Estimates only: a machine-learned model predicted what each named method would give, and no value below is a calculation or measurement. Some random noise has been added.

For GaN(10-10) (wurtzite structure) covered first with Mn at 0.88 monolayer coverage and then with Ir(111) (remark: this method failed its lab check), the ML-estimated r2SCAN+rVV10 relaxed work of separation (cost per unit area of detaching the film, with the impurity on the more favourable face) is 3.56 J/m^2.
If you need the impurity-modified work of separation for the interface between Sn(100) and LiTaO$_{3}$(10-10) (lithium niobate structure) containing Mg at 2.8 atoms per nm² (remark: not checked against measurements), ML-estimated r2SCAN gives 0.62 J/m^2.
[ML-estimated r2SCAN] The relaxed work of separation (cost per unit area of detaching the film, with the impurity on the more favourable face) for Rh(001) on ScPO$_{4}$(100) (zircon structure) with Mg at a dose of 1.2e15 cm^-2 trapped beneath the film (remark: not checked against measurements) is 0.7 J/m^2.
Next is Ni(001) on LiF(110) (rock salt structure) with Cr impurities at 3.7e14 cm⁻² where the two meet (remark: this method failed a lab check: a work of adhesion's change between two substrates), where ML-estimated r2SCAN+rVV10 puts the relaxed adhesion energy (work per area to split the interface, minimized over which surface keeps the impurity) at 1.6 J/m^2.
ML-estimated r2SCAN+rVV10 puts the interfacial work of separation for the Zn(0001)/TaB(111) (CrB structure) stack with Si at a coverage of 0.50 ML between the layers (remark: this method has passed no lab check, and failed one on pairs that react) at 1.14 J/m^2.
Note that the ML-estimated r2SCAN+rVV10 impurity-modified work of separation for In(101) on NbB(010) (CrB structure) with Mg at a dose of 1.2e15 cm^-2 between them (remark: this method has passed no lab check, and failed one on pairs that react) is 1.6 J/m^2.
Here the work of separation for an interface holding 0.42 ML of C between Hf(0001) and Pd$_{2}$Si(11-21) (Fe2P structure) (remark: not checked against measurements) is given by ML-estimated r2SCAN as 2.2 J/m^2.
Entry for the Os(0001)/ReB$_{2}$(11-20) (rhenium diboride structure) boundary decorated with a sheet density of 1.3e15 S atoms per cm² (remark: this method has passed no lab check, and failed one on pairs that react): ML-estimated r2SCAN+rVV10 relaxed separation work (lower of the values for leaving the impurity on the film or on the substrate) = 3.0 J/m^2.
With ML-estimated r2SCAN, the work of separation after relaxation for the interface between Tl(0001) and SnO2-terminated BaSnO$_{3}$(001) (cubic perovskite structure) containing an amount of H equivalent to 1 ML (remark: not checked against measurements) is 0.1 J/m^2.
Turning to TiN(001) on LaAlO$_{3}$(11-20) (rhombohedral perovskite structure) with Mg at a dose of 6.2e14 cm^-2 trapped beneath the film (remark: this method failed a lab check: a work of adhesion's change between two substrates), the ML-estimated r2SCAN+rVV10 impurity-modified work of separation amounts to about 1.15 J/m^2.
